# ML estimates for known or invented materials (not simulated directly)

When MnC2O4·3H2O (Pcca) is calculated with ML-HSE06, the ε$_∞$ is 2.37.